1. ordered Tl4Ba0.5Ca0.5Te3 (P1, no. 1): ML-r2SCAN+rVV10 energy separation between the two highest valence bands 0.250 eV
2. Zr-Pt-Sn compound ZrPt4Sn (Cmcm, no. 63): ML-r2SCAN meta-GGA absorption cross section per particle volume (C_abs/V) for a small sphere immersed in water, 700 to 1350 nm 3.88 μm²/μm³
3. strontium hafnium nitride SrHf2N3 (P63/mmc, no. 194): ML-r2SCAN meta-GGA elastic stiffness C33 381 GPa
4. SrCdGe2P4 (I-4, no. 82), at 300 K: ML-r2SCAN+rVV10 mode-heat-capacity-weighted average anharmonic linewidth as a percentage of frequency 2.50
5. scandium nickel silicide Sc2NiSi3 (P6/mmm, no. 191): ML-r2SCAN meta-GGA optical reflectivity R at 550 nm 51.1 %
6. O2ZnSiS4 (Pc, no. 7), at 300 K: ML-r2SCAN meta-GGA 90% thermal conductivity accumulation frequency 127 cm-1
7. W2FeB2 (Immm): ML-r2SCAN meta-GGA product of electrical resistivity ρ and carrier mean free path λ 14.1 ×10⁻¹⁶ Ω m²
8. calcium phosphide Ca4P (Pm-3m, no. 221): ML-r2SCAN+rVV10 square root of the mean-square Fermi velocity 3.19 ×10⁵ m/s
9. PdSiTeO6 (P312, no. 149): ML-r2SCAN+U shifted to the HSE06 gap refractive index at 589 nm 2.13
10. Li3Ca7AcY2Bi2S16 (C2/m, no. 12): ML-r2SCAN meta-GGA density-of-states mass md* for holes 1.95 m₀
11. Ca17InGa4Ag3Sn6 (Pm, no. 6): ML-r2SCAN meta-GGA daylight transmittance of a 10 nm film 29.2 %
12. MnSF4 (Pnma, no. 62): ML-r2SCAN+U+rVV10 modulus of elasticity 42.2 GPa